According to ML-r2SCAN meta-GGA, the (103) face of manganese disilicide (MnSi₂) (I4/mmm, tetragonal) has an electron work function of 4.61 eV.

At the ML-HSE06 hybrid DFT level, strontium at the silver position in AgCu₂PSe₄ (I4̄2m, tetragonal) (remark: further charges may be stable) shows a donor level (0/1+) above Ev of 1.24 eV.

According to ML-r2SCAN+U, Ni₇BaTa₁₆O₄₈ (C2/m, monoclinic) has a bulk modulus K of 192 GPa.

At the ML-r2SCAN+rVV10 level, a two-layer CdHBr slab (remark: this method failed a lab check) shows a work of adhesion (Wad) of 0.220 J m⁻².

At the ML-RPBE level, the (001) face of Hf₂CuGe₂ (C2/m, monoclinic) shows a RPBE Ead(CO) of -1.18 eV.

At the ML-r2SCAN meta-GGA level, SmCo3P2 (Pmmn) (remark: 4f levels left out) shows a predicted energy gap of 0.00 eV.

At the ML-r2SCAN+U level, SrMnZr₂O₆ (R3, rhombohedral) shows a rigidity modulus of 63 GPa.

According to ML-r2SCAN meta-GGA, Mn2CoInC (P4/mmm) has a predicted energy gap of 0.00 eV.

At the ML-r2SCAN meta-GGA level, amorphous HfO₂ with a crystalline HfVN₂ overlayer, interfacial oxygen 4.5 nm⁻² (remark: a learned potential made the glass) shows an unrelaxed interfacial separation energy per unit area of 4.68 J m⁻².

According to ML-r2SCAN+rVV10 with HSE06 band edges, a molybdenum monovacancy in WMoS₄ (P3̄m1, trigonal) (defect formation energy minimized over growth conditions) (remark: further charges may be stable) has a formation energy (EF = Eg/2) of 4.08 eV.

According to ML-DD-RSH-CAM, iron at the magnesium position in Mg₃HgO₄ (Cmmm, orthorhombic) (remark: further charges may be stable) has a donor level (0/1+) above Ev of 2.75 eV.

According to ML-r2SCAN meta-GGA, Pt₄BiSb₃ (Pm3̄m, cubic) has a rigidity modulus of 25.3 GPa.